compound & space group & system & theory & remark & result \\
\hline
Co-doped Mo at 650 K & - & - & ML-DFT (r2SCAN) & - & free energy of segregation to grain boundaries -1.05 eV \\
TiN(001) on HfSiO4(100) (zircon structure) & - & - & ML-r2SCAN+rVV10 & this method failed a lab check & work of separation 0.78 J/m² \\
monoclinic Ni3Fe6V2Sb4O24 & P2_1/c & T = 300 K & ML-r2SCAN+U & - & isotopically pure lattice thermal conductivity 6.8 W/(m K) \\
orthorhombic Hg2CuBS4 & Pmn2_1 & - & ML-HSE06+D3 & - & energy of formation -0.31 eV/atom \\
a-Zr0.68Ba0.19Ti0.13O1.81 & - & - & ML-DFT (r2SCAN) & a learned potential made the glass & static dielectric constant 20.6 \\
Ba0.5Sr0.5HfO3/BaZrO3 heterojunction, strained to BaZr0.5Sn0.5O3 (001) & - & - & an ML model of a dielectric-dependent hybrid+SOC & this method failed a lab check & hole barrier from the first layer into the second -0.11 eV \\
Ti5Sn3As & P63/mcm & - & ML-DFT (r2SCAN) & - & predicted band gap 0.00 eV \\
cubic HfN(100) on a cubic CaO(100) substrate & - & - & ML-r2SCAN+rVV10 with HSE06 band edges & this method failed a lab check & electron barrier 0.75 eV \\
Ca8Mg2Cu & C2/m & - & ML-r2SCAN, quasi-harmonic to first order & - & mean linear thermal expansion at 300 K by r2SCAN 19.1 10⁻⁶/K \\
La0.5Bi0.5Al0.25Sc0.75O3/PbHf0.25Ge0.75O3 heterojunction, strained to Ba0.5Pb0.5TiO3 (001) & - & - & an ML model of a dielectric-dependent hybrid+SOC & this method failed a lab check & electron barrier from the first layer into the second -0.73 eV \\
β-(In0.25Ga0.75)2O3/β-AlGaO3 heterojunction, strained to β-Al0.75In0.25GaO3 (010) & - & - & an ML model of a dielectric-dependent hybrid+SOC & this method failed a lab check & electron barrier from the first layer into the second 1.59 eV \\
orthorhombic TiMgLaN3 & Imm2 & - & ML-DFT (r2SCAN) & - & predicted band gap 0.79 eV \\
orthorhombic Cu2GeTe3(010)/cubic TiC(100) & - & - & ML-r2SCAN+rVV10 & this method failed a lab check & work of separation 0.80 J/m² \\
tetragonal TlAlF4(001)/4H SiC(11-20) & - & - & ML-r2SCAN+rVV10 & this method failed a lab check & work of separation 0.36 J/m² \\
amorphous Zr78Y13Al9 oxide & - & - & ML-r2SCAN with HSE06's shift & a learned potential made the glass; this method failed a lab check & predicted Tauc gap 5.17 eV \\
monoclinic Y2Ge4O11 & C2/c & T = 300 K & ML-DFT (r2SCAN) & - & isotopically pure lattice thermal conductivity 2.99 W/(m K) \\
monoclinic VAgF6 & C2/m & - & ML-DFT (r2SCAN) & - & energy of formation -2.56 eV/atom \\
monoclinic Tl3Ho5K2Se4S6 & P2_1/m & - & ML-r2SCAN and r2SCAN+rVV10 & - & static permittivity 17.3 \\
rhombohedral oxyfluoride-type YOF(0001)–Sr(111) interface & - & - & ML-r2SCAN+rVV10 & this method failed a lab check & work of separation 0.42 J/m² \\
Y5Si3/AlP(001) interface & - & - & ML-DFT (r2SCAN) & - & interface energy -0.25 J/m² \\
KHBa5O4S2 & P21/c & - & ML-r2SCAN+rVV10 & - & mean electron mass 1.14 m_e \\
triclinic BaZnP4Pd2O14 & P-1 & - & ML-r2SCAN and HSE06 & - & static permittivity 7.0 \\
hexagonal BiNbO4 (bismuth niobate) & P6_3 & Nb_i center & ML-r2SCAN with HSE06 band edges & further charges may be stable & transition level above valence band (+1/0) 3.35 eV \\
ScPt2In2 & P-3m1 & - & ML-DFT (r2SCAN) & - & plasma energy in r2SCAN 4.82 eV \\
rhombohedral Mg15CaSi8 & R3m & - & ML-DFT (r2SCAN) & - & electronic permittivity by r2SCAN 15.2 \\
tetragonal ZnCdAg4S4 & P-42m & - & ML-r2SCANh & - & predicted band gap 1.19 eV \\
Sc2TeS2 & Immm & - & an ML model of a calculation of effective masses (r2SCAN on HSE06+D3's structure, without spin-orbit coupling) & - & mean hole mass 0.37 mₑ \\
amorphous La61Ta15Hf13Zr11 oxide & - & - & ML-DFT (r2SCAN) & a learned potential made the glass & static dielectric constant 24.0 \\
tetragonal In4CsAs3S2 & P-4m2 & - & ML-DFT (r2SCAN) & - & electronic permittivity by r2SCAN 8.1 \\
Cr8FeSi3 & P42/mmc & (100) surface & ML-DFT (r2SCAN) & - & work function 4.38 eV \\
rhombohedral GaRh3Y2 & R-3m & - & ML-DFT (r2SCAN) & - & shear modulus 53 GPa \\
cubic In4C(3 3 1) & P-43m & - & ML-DFT (r2SCAN) & - & work function 3.94 eV \\